Estimated by a model fitted to DFT

ML-predicted r2SCAN+rVV10 run on I4/mmm Gd2BiO2(101) on P63/mmc Os(0001) finished: work of separation = 2.2 J/m²
ML-predicted r2SCAN+rVV10 run on Cr (100) [Im-3m]/Pt2B (0001) [P6_3/mmc] stack finished: work of separation = 3.8 J/m²
ML-predicted r2SCAN+rVV10 run on Hf2S (10-10) [P6_3/mmc]/FeCo (110) [Pm-3m] stack finished: work of separation = 3.2 J/m²
ML-predicted r2SCAN+rVV10 run on Sr (10-11) [P6_3/mmc]/TaP (001) [I4_1md] stack finished: work of separation = 2.1 J/m²
ML-predicted r2SCAN+rVV10 run on SrHg (100) [Pm-3m]/TiSb2 (101) [I4/mcm] stack finished: work of separation = 1.5 J/m²
ML-predicted r2SCAN+rVV10 run on P63/mmc Zr2N2S(0001) on P-3m1 MgCl2(0001) finished: work of separation = 0.3 J/m²
ML-predicted r2SCAN+rVV10 run on Pnnm Pd2B(101) on Fm-3m Cu(110) finished: work of separation = 3.1 J/m²
ML-predicted r2SCAN+rVV10 run on ThOTe (001) [P4/nmm]/BaCu2O2 (001) [I4_1/amd] stack finished: work of separation = 0.7 J/m²
ML-predicted r2SCAN+rVV10 run on Ga(010) on C(001) (diamond structure) (remark: this method failed its lab check) finished: work of separation = 2.3 J/m²
ML-predicted r2SCAN+rVV10 run on P213 PdGa(100) on Pnma PdSi(101) finished: work of separation = 2.2 J/m²
ML-predicted r2SCAN+rVV10 run on Ag2F (10-10) [P-3m1]/Ti3AlC (110) [Pm-3m] stack finished: work of separation = 4.1 J/m²
ML-predicted r2SCAN+rVV10 run on HfTe2 (0001) [P-3m1]/Ag (110) [Fm-3m] stack finished: work of separation = 0.9 J/m²
ML-predicted r2SCAN+rVV10 run on CoGa (110) [Pm-3m]/TaAs2 (10-1) [C2/m] stack finished: work of separation = 1.6 J/m²
ML-predicted r2SCAN+rVV10 run on Im-3m K(100) on P-6m2 ZrTe(11-20) finished: work of separation = 0.6 J/m²
ML-predicted r2SCAN+rVV10 run on NdZn (111) [Pm-3m]/Cu (111) [Fm-3m] stack finished: work of separation = 2.6 J/m²
ML-predicted r2SCAN+rVV10 run on Ti6Ge5 (110) [Ibam]/YPt2 (111) [Fd-3m] stack finished: work of separation = 3.7 J/m²
ML-predicted r2SCAN+rVV10 run on NbGe2 (0001) [P6_222]/PdTe (0001) [P6_3/mmc] stack finished: work of separation = 2.8 J/m²
ML-predicted r2SCAN+rVV10 run on Ti3AlC (100) [Pm-3m]/Zr2InN (0001) [P6_3/mmc] stack finished: work of separation = 4 J/m²
ML-predicted r2SCAN+rVV10 run on MgB2 (10-11) [P6/mmm]/YNi2 (111) [Fd-3m] stack finished: work of separation = 3.1 J/m²
ML-predicted r2SCAN+rVV10 run on ScPd3 (111) [Pm-3m]/CaMg2Sb2 (0001) [P-3m1] stack (remark: this method failed a lab check: work of separation) finished: work of separation = 1.8 J/m²
ML-predicted r2SCAN+rVV10 run on V (110) [Im-3m]/Bi12SiO20 (110) [I23] stack (remark: this method failed a lab check: work of separation) finished: work of separation = 3.9 J/m²
ML-predicted r2SCAN+rVV10 run on I4/mmm NbPd3(112) on P63/mmc Tb(10-10) finished: work of separation = 3.4 J/m²
ML-predicted r2SCAN+rVV10 run on BaS3 (100) [P-42_1m]/Ge (111) [Fd-3m] stack finished: work of separation = 1.2 J/m²
ML-predicted r2SCAN+rVV10 run on Ir (100) [Fm-3m]/KBr (110) [Fm-3m] stack (remark: this method failed a lab check: work of separation) finished: work of separation = 0.7 J/m²
ML-predicted r2SCAN+rVV10 run on I41/amd Sn(100) on P63/mmc GaS(0001) (remark: this method failed a lab check: work of separation) finished: work of separation = 0.3 J/m²
ML-predicted r2SCAN+rVV10 run on Zr3O (10-11) [R-3c]/Rh2P (100) [Fm-3m] stack finished: work of separation = 4.7 J/m²
ML-predicted r2SCAN+rVV10 run on Ru (10-10) [P6_3/mmc]/Fe2O3 (01-12) [R-3c] stack (remark: this method failed a lab check: work of separation) finished: work of separation = 2.1 J/m²
ML-predicted r2SCAN+rVV10 run on Sb (0001) [R-3m]/LiZn (111) [Fd-3m] stack finished: work of separation = 1 J/m²
ML-predicted r2SCAN+rVV10 run on R-3m HgIn(10-14) on C2/m As2Te3(001) (remark: this method failed a lab check: work of separation) finished: work of separation = 0.7 J/m²
ML-predicted r2SCAN+rVV10 run on TiSi2 (001) [Fddd]/Hf (10-11) [P6_3/mmc] stack finished: work of separation = 4 J/m²
ML-predicted r2SCAN+rVV10 run on PtSn2 (110) [Fm-3m]/Pd7Se2 (001) [P2_1/c] stack finished: work of separation = 2.1 J/m²
ML-predicted r2SCAN+rVV10 run on FeB (210) [Pnma]/Ca3WO6 (001) [P2_1/c] stack (remark: this method failed a lab check: work of separation) finished: work of separation = 1.5 J/m²